Approximate values from a learned model for materials that may not exist (not calculations):

Ga0.625In0.375As–Al0.3125In0.6875P heterointerface, pseudomorphic on GaSb(001)
functional: ML-HSE06+SOC
remark: this method failed a lab check
electron barrier from the first layer into the second: 0.7 eV

InP0.9375As0.0625–In0.1875Al0.8125As0.5Sb0.5 heterointerface, pseudomorphic on InP(001)
functional: ML-HSE06+SOC
remark: this method failed a lab check
electron barrier from the first layer into the second: 0.7 eV

Si0.46875Ge0.4375Sn0.09375–Ge0.375Si0.625 heterointerface, pseudomorphic on Si(001)
functional: ML-HSE06+SOC
remark: this method failed a lab check
electron barrier from the first layer into the second: 0.0 eV

Ga0.875In0.125As–InP heterointerface, pseudomorphic on Si0.6875Ge0.3125(001)
functional: ML-HSE06+SOC
remark: this method failed a lab check
electron barrier from the first layer into the second: 0.0 eV